ML estimates for real and hypothetical materials:

1. MgRuSn2(010) surface in Cmcm: ML-RPBE E_ads(H) from RPBE -0.04 eV
2. CaBInO4 in Pmc21: ML-DFT (r2SCAN) compression modulus 146 GPa
3. amorphous Ti-Zr-Fe (26 at.% Zr and 24 at.% Fe, balance Ti): ML-DFT (r2SCAN) (remark: a learned potential made the glass; the modulus is about 15% above a fully relaxed glass's) Young's modulus 80 GPa
4. C22H12MnO8 in P-1: ML-r2SCAN+rVV10 mh* 25.3 m0
5. BaCu4SbAs2 in P4/mmm: ML-DFT (r2SCAN) compression modulus 71 GPa
6. Pd on top of Si (110), with Ba segregated at the interface: ML-DFT (r2SCAN) interfacial energy -3.54 J m-2
7. monolayer MoSe2 on In(101): ML-r2SCAN+rVV10 with HSE06 band edges (remark: this method failed a lab check) n-type Schottky barrier 0.41 eV
8. ordered AuIn1.5Al0.5 in P-4m2: ML-DFT (r2SCAN) shear elastic modulus 26.1 GPa